Properties predicted by machine learning for real and hypothetical materials (not simulated directly).

formula & symmetry & functional & predicted least direct gap [eV] \\
\hline
LiO$_{13}$Ta$_5$ & Pbcm & ML-DFT (r2SCAN) & 3.54 \\
AgBr$_2$CaF$_9$PbSe & I$\bar{4}$ & ML-HSE06+D3 & 3.98 \\
C$_{15}$H$_{16}$O$_2$Bi & P$\bar{1}$ & ML-r2SCAN+rVV10 & 3.24 \\
Bi$_2$Ge$_3$N$_8$Zn$_3$ & P$\bar{4}$ & ML-hybrid DFT (HSE06) & 2.17 \\